Estimates, from a fitted model

ML-estimated volume per atom [Å³]
Sr10Co2ClF25, 15.0
KZnCClO3, 17.3
Si6Ge3H3N13, 11.0
CdH5I5ClF2O, 23
Ir2O3F7, 14.1
CsTaAg2O4, 18.1
AgBiCl4, 26
NaEr2(CO3)3F, 11.3